Crystal	Symmetry	System	Method	Remark	Result
Hf2Ti3Ge3	P6_3/mcm	(10-10) facet	ML-r2SCAN	-	work function φ 4.7 eV
KNbO3(100)/Ag2BaS2(0001) stack	-	-	ML-r²SCAN+rVV10	this method failed a lab check	work of separation per unit area 0.6 J m⁻²
Na2B6H6	Fm-3m	-	ML-r2SCAN	without LO-TO splitting	highest-frequency Γ mode without LO–TO splitting 2639 cm^-1
Y2W2O7	C2	-	ML-r²SCAN+U+rVV10	-	K0 187 GPa
AgCuS(010) contacted by SrNbO3(010)	-	-	ML-r²SCAN+rVV10 with HSE06 band edges	this method failed a lab check	Schottky barrier height for electrons 0.2 eV
CeRhGa	C2/m	(100) surface	ML-r2SCAN	-	work function φ 3.0 eV
Mg2Pt3O8	P6_322	(0001) facet, from the bulk band edges	ML-HSE06	-	ionization potential 6.8 eV
Rh(100)/1L-MoTe2 contact	-	-	ML-r²SCAN+rVV10 with HSE06 band edges	this method failed a lab check	Schottky barrier height for electrons 0.8 eV